Learned estimates of DFT results for possibly hypothetical materials (not first-principles results).

| compound | symmetry | case | functional | remark | result |
|---|---|---|---|---|---|
| Si0.57Se0.23S0.2 glass | - | - | ML-r2SCAN+D3 | a learned potential made the glass | energy of formation per atom -0.3 eV atom⁻¹ |
| amorphous Ge58Ta42 oxynitride with 33% N | - | - | an ML model of a learned potential | - | density (d) 5.5 g/cm³ |
| Sc2Pt on AlGaAs2(110) | - | - | ML-r2SCAN | - | interface energy per unit area -0.2 J m⁻² |
| Ir dissolved in Pd at 600 K | - | - | ML-r2SCAN | - | grain boundary segregation free energy -0.1 eV |
| Ba4IrPb12 | Im-3m | (321) facet | an ML model of the study of adsorption in HSE06 (starting from r2SCAN's structures) | - | COOH adsorption energy (HSE06) -1.3 eV |
| Ba7Ti4CdNi4O20 | P4/mmm | - | ML-r2SCAN+rVV10 | - | ΔEf -2.8 eV atom⁻¹ |
| Ba2Sr4Ta2GeO13 | Pmn21 | - | ML-r2SCAN | - | predicted E_gap 4.2 eV |
| Zn(0001)/1L-SnO contact | - | - | ML-r2SCAN+rVV10 | - | work of adhesion W_adh for rigid separation 0.4 J m⁻² |
| Zr2V3N5 | C2/m | (40-3) facet | ML-r2SCAN | - | workfunction 2.7 eV |
| TiCuAl2 | I4/mmm | (101) facet | ML-r2SCAN | - | workfunction 4.3 eV |
| Ti5Ga2Si6C3 | R-3m | - | ML-r2SCAN | - | ΔEf -0.5 eV atom⁻¹ |
| Sr0.5Ca0.5Hf0.5Sn0.5O3–YInO3 heterointerface, strained to SrTiO3 (001) | - | - | an ML model of a dielectric-dependent hybrid with spin–orbit coupling | this method failed a lab check | conduction band lineup (YInO3 measured from Sr0.5Ca0.5Hf0.5Sn0.5O3) -1.1 eV |
| Pd3P2O8 | P-3m1 | Pd vacancy | ML-HSE06 | further charges may be stable | (0/-1) level relative to the valence band maximum 0.5 eV |
| LaB2O4I | Fmmm | - | ML-r2SCAN | - | static relative permittivity 10 |
| WSb2O6 | Pc | - | ML-HSE06 | - | predicted E_gap 2.8 eV |
| Fe3La5 | Cmmm | (221) facet | ML-RPBE | - | E_ads(O) from RPBE -2.6 eV |
| bilayer NiAsSe3 | - | - | ML-r2SCAN+rVV10 | this method failed a lab check | work of separation W_sep 0.31 J m⁻² |
| TlLiSn2Br3Cl3 | R3 | - | ML-r2SCAN+rVV10 | - | static relative permittivity 18 |
| YV electrode on HfO2 | - | - | ML-r2SCAN | a learned potential made the glass | work of adhesion Wad for rigid separation 3.6 J m⁻² |
| NbFeSb(110) (F-43m) on top of BaTiO3(110) (P4mm), fit 2 | - | - | ML-r2SCAN+rVV10 with HSE06 band edges | - | valence band lineup (NbFeSb measured from BaTiO3) 3.0 eV |
| In0.375Ga0.625P–GaAs heterointerface, strained to In0.5Ga0.5As (001) | - | - | ML-HSE06 with spin–orbit coupling | this method failed a lab check | valence band lineup (In0.375Ga0.625P measured from GaAs) -0.4 eV |
| Hf2W3Si4 | Pnma | (010) surface | ML-r2SCAN | - | workfunction 4.5 eV |
| CoIrSe6 | P-1 | - | ML-r2SCAN | - | bulk modulus B 56 GPa |
| Zn0.1875Cd0.8125Se–Hg0.4375Cd0.125Mg0.4375Se heterointerface, strained to InP (001) | - | - | ML-HSE06 with spin–orbit coupling | this method failed a lab check | conduction band lineup (Hg0.4375Cd0.125Mg0.4375Se measured from Zn0.1875Cd0.8125Se) -0.2 eV |
| Na5Mg3Cu3Hg2Pd12 | P-3m1 | - | ML-r2SCAN | - | plasma energy 4.4 eV |
| ZnSe0.625Te0.375/AlAs0.875P0.125 on In0.375Al0.625As(001) | - | - | ML-HSE06 with spin–orbit coupling | this method failed a lab check | conduction band lineup (AlAs0.875P0.125 measured from ZnSe0.625Te0.375) -0.1 eV |
| Ti | Im-3m | dilute Ga solute | ML-r2SCAN | - | heat of solution with respect to the pure elemental solute -1.2 eV |
| In0.75Ga0.25As–Al0.6875Ga0.3125As heterointerface, strained to GaP0.625Sb0.375 (001) | - | - | ML-HSE06 with spin–orbit coupling | this method failed a lab check | valence band lineup (In0.75Ga0.25As measured from Al0.6875Ga0.3125As) 0.6 eV |
| Bi | C2/m | dilute Ba solute | ML-r2SCAN+rVV10 | - | heat of solution with respect to the pure elemental solute -1.8 eV |
| Nb6In4Ga5 | Fd-3m | (100) facet | ML-r2SCAN+rVV10 | - | workfunction 4.3 eV |
| Hf3Zr9Rh8Au12 | P3m1 | - | ML-PBEsol | - | predicted E_gap 0.0 eV |
| CsICl2(01-12) (R-3m)/MgSiN2(010) (Pna21) | - | - | ML-r2SCAN+rVV10 | this method failed a lab check | W_sep 0.6 J m⁻² |